ML estimates for materials that may not exist:

ML-r2SCAN+rVV10 run on Os(101̄0)–ML MoSi₂N₄ interface finished: work per unit area to rigidly separate the interface = 0.54 J/m²
ML-r2SCAN+rVV10 run on monolayer GeSe on NiSi2(110) finished: work per unit area to rigidly separate the interface = 0.72 J/m²
ML-r2SCAN+rVV10 run on monolayer PdSe2 on NbC(100) finished: work per unit area to rigidly separate the interface = 1.24 J/m²
ML-r2SCAN+rVV10 run on Ti(0001)–ML MoSSe (S side down) interface finished: work per unit area to rigidly separate the interface = 3.07 J/m²
ML-r2SCAN+rVV10 run on Ag(110)–ML HfS₂ interface finished: work per unit area to rigidly separate the interface = 0.82 J/m²
ML-r2SCAN+rVV10 run on Ag(111)–ML BiOI interface finished: work per unit area to rigidly separate the interface = 0.47 J/m²
ML-r2SCAN+rVV10 run on Ag(111)–ML WSSe (S side down) interface finished: work per unit area to rigidly separate the interface = 0.65 J/m²
ML-r2SCAN+rVV10 run on Sn(101)–ML SnO interface finished: work per unit area to rigidly separate the interface = 0.34 J/m²
ML-r2SCAN+rVV10 run on Cu₃Au(111)–ML TiS₃ interface finished: work per unit area to rigidly separate the interface = 1.04 J/m²
ML-r2SCAN+rVV10 run on Sn(100)–ML WSSe (S side down) interface finished: work per unit area to rigidly separate the interface = 0.39 J/m²
ML-r2SCAN+rVV10 run on Re(0001)–ML ZrSe₂ interface finished: work per unit area to rigidly separate the interface = 1.47 J/m²
ML-r2SCAN+rVV10 run on Pb(100)–ML TiS₃ interface finished: work per unit area to rigidly separate the interface = 0.43 J/m²
ML-r2SCAN+rVV10 run on Pt₃Sn(111)–ML SnSe interface finished: work per unit area to rigidly separate the interface = 1.59 J/m²
ML-r2SCAN+rVV10 run on Bi(011̄2)–ML PbI₂ interface finished: work per unit area to rigidly separate the interface = 0.22 J/m²
ML-r2SCAN+rVV10 run on Ru(101̄1)–ML GeS interface finished: work per unit area to rigidly separate the interface = 3.54 J/m²
ML-r2SCAN+rVV10 run on Ti(0001)–ML h-BN interface finished: work per unit area to rigidly separate the interface = 1.81 J/m²